| Compound | Symmetry | Method | Optical dielectric constant |
|---|---|---|---|
| Sc3FeMo2O12 | C2/c | ML-r2SCAN+U and HSE06 | 4.76 |